Surrogate-model predictions

When Pm-3m Pd3Sn (110) on top of Pm-3m NdCd (110) is calculated with ML-estimated r2SCAN+rVV10, the work of separation is 3.54 J/m2.
We ran ML-estimated r2SCAN+rVV10 on Fm-3m ScS (100) on top of Fm-3m NaH (100) (remark: this method failed a lab check: work of separation) and found that its work of separation is 0.52 J/m2.
When C2/m CuAl(11-2) on Im-3m Mo(110) is calculated with ML-estimated r2SCAN+rVV10, the work of separation is 4.11 J/m2.
We ran ML-estimated r2SCAN+rVV10 on C2/m TaSb2 (10-1) on top of P3_121 GeO2 (01-11) (remark: this method failed a lab check: work of separation) and found that its work of separation is 1.65 J/m2.
When Li(110) on WO2(111) (tugarinovite structure) is calculated with ML-estimated r2SCAN+rVV10 (remark: this method has passed no lab check, and failed one on pairs that react), the work of separation is 1.9 J/m2.
We ran ML-estimated r2SCAN+rVV10 on P-3m1 TiTe2(0001) on Fd-3m YNi2(100) and found that its work of separation is 1.62 J/m2.
We ran ML-estimated r2SCAN+rVV10 on P-3m1 ZrS2 (0001) on top of P2_1/c Ba2Bi2O5 (100) and found that its work of separation is 0.48 J/m2.
When R-3c AlF3(10-11) on R-3m Sr3V2O8(0001) is calculated with ML-estimated r2SCAN+rVV10, the work of separation is 0.45 J/m2.
When R3m NiS (11-20) on top of P6/mmm ZrB2 (10-11) is calculated with ML-estimated r2SCAN+rVV10, the work of separation is 2.54 J/m2.
We ran ML-estimated r2SCAN+rVV10 on P-62m Pd2Si (0001) on top of P-6m2 ZrTe (11-20) and found that its work of separation is 2.15 J/m2.
When R3c BiFeO3 (11-20) on top of Fd-3m MgAl2O4 (110) is calculated with ML-estimated r2SCAN+rVV10, the work of separation is 2.95 J/m2.
When Fm-3m LaSe (100) on top of I4_1/amd YSi2 (001) is calculated with ML-estimated r2SCAN+rVV10, the work of separation is 1.53 J/m2.
We ran ML-estimated r2SCAN+rVV10 on Fm-3m Pd (111) on top of P-62m Pd2Ge (10-10) and found that its work of separation is 3.32 J/m2.
When Pnma Pd3B (001) on top of P6_3mc ZnO (11-20) is calculated with ML-estimated r2SCAN+rVV10 (remark: this method failed a lab check: work of separation), the work of separation is 1.72 J/m2.
We ran ML-estimated r2SCAN+rVV10 on Pbcn CaNb2O6 (100) on top of P3_121 Se (10-10) and found that its work of separation is 0.63 J/m2.
We ran ML-estimated r2SCAN+rVV10 on Fm-3m Rb2O (111) on top of R-3m RbHoO2 (10-11) and found that its work of separation is 0.46 J/m2.
When P4/nmm Ba2OTe(001) on P-3m1 Ge2Sb2Te5(0001) is calculated with ML-estimated r2SCAN+rVV10, the work of separation is 0.36 J/m2.
When the interface between La (001) and ZnO (11−20) is calculated with ML-estimated r2SCAN+rVV10 (remark: this method failed a lab check: a work of adhesion's change between two substrates), the work of separation is 2.29 J/m2.
We ran ML-estimated r2SCAN+rVV10 on Fm-3m ScAs(100) on Pbam Y4C5(010) and found that its work of separation is 1.51 J/m2.
When P6_3/mmc PdTe (10-10) on top of P4/mbm V3B2 (110) is calculated with ML-estimated r2SCAN+rVV10, the work of separation is 3.39 J/m2.
We ran ML-estimated r2SCAN+rVV10 on P6_3/mmc NiSb (10-10) on top of R-3m Bi2Te2Se (0001) (remark: this method failed a lab check: work of separation) and found that its work of separation is 0.34 J/m2.
When Fm-3m YP (100) on top of P-4m2 AlInAs2 (001) [zincblende (100)] is calculated with ML-estimated r2SCAN+rVV10 (remark: this method failed a lab check: work of separation), the work of separation is 1.19 J/m2.
We ran ML-estimated r2SCAN+rVV10 on the interface between Pt (111) and BaWO4 (101) (remark: this method failed a lab check: a work of adhesion's change between two substrates) and found that its work of separation is 0.63 J/m2.
We ran ML-estimated r2SCAN+rVV10 on P-3m1 PdTe2(0001) on Ccce AuSn4(110) and found that its work of separation is 0.63 J/m2.